Surrogate-model predictions

[estimated r²SCAN+rVV10] tantalum nitride (11-20) [P-6m2]/cobalt aluminide (110) stack: ideal work of separation = 3.55 J/m²
[estimated r²SCAN+rVV10] scandium trialuminide (110)/thallium hexachloroplatinate (110) stack (remark: this method failed a lab check: work of separation): ideal work of separation = 1.76 J/m²
[estimated r²SCAN+rVV10] TmIn3 (100)/lead (100) stack: ideal work of separation = 1.28 J/m²
[estimated r²SCAN+rVV10] P4132 Nb3Al2C(100) on Pnma TiSi(210): ideal work of separation = 3.45 J/m²
[estimated r²SCAN+rVV10] Pm-3m HoHg(111) on R-3m NiCl2(0001) (remark: this method failed a lab check: work of separation): ideal work of separation = 1.1 J/m²
[estimated r²SCAN+rVV10] SrHg (100)/tungsten disulfide (0001) stack (remark: this method failed a lab check: work of separation): ideal work of separation = 1.26 J/m²
[estimated r²SCAN+rVV10] ThNi2 (10-10)/iridium triphosphide (110) stack (remark: this method failed a lab check: work of separation): ideal work of separation = 4.14 J/m²
[estimated r²SCAN+rVV10] iridium (110)/platinum diphosphide (110) stack (remark: this method failed a lab check: work of separation): ideal work of separation = 3.94 J/m²